{"compound": "tetragonal NbPd3(001)/tetragonal AlGaAs2(100) [zincblende (110)] interface", "method": "ML-r2SCAN+rVV10", "remark": "this method failed a lab check", "work of interfacial separation [J/m^2]": 2.7}
{"compound": "fcc Cu(111)/rhombohedral NaLuS2(0001) interface", "method": "ML-r2SCAN+rVV10", "remark": "this method failed a lab check", "work of interfacial separation [J/m^2]": 0.4}
{"compound": "monoclinic Bi2O3(010)/rock-salt MgO(100) interface, lattice match 2", "method": "ML-r2SCAN+rVV10", "remark": "this method failed a lab check", "work of interfacial separation [J/m^2]": 0.4}
{"compound": "orthorhombic SrH2(001)/cubic BP(110) interface", "method": "ML-r2SCAN+rVV10", "remark": "this method failed a lab check", "work of interfacial separation [J/m^2]": 1.2}
{"compound": "orthorhombic CaTiO3(010)/trigonal SiO2(10-10) interface, lattice match 2", "method": "ML-r2SCAN+rVV10", "remark": "this method failed a lab check", "work of interfacial separation [J/m^2]": 2.8}
{"compound": "tetragonal SnO2(100)/tetragonal ScVO4(110) interface, lattice match 2", "method": "ML-r2SCAN+rVV10", "remark": "this method failed a lab check", "work of interfacial separation [J/m^2]": 1.7}
{"compound": "C49 ZrSi2(010)/hexagonal WSe2(0001) interface", "method": "ML-r2SCAN+rVV10", "remark": "this method failed a lab check", "work of interfacial separation [J/m^2]": 1.0}
{"compound": "tetragonal Sn(100)/cubic NiAl(110) interface, lattice match 2", "method": "ML-r2SCAN+rVV10", "remark": "this method failed a lab check", "work of interfacial separation [J/m^2]": 1.7}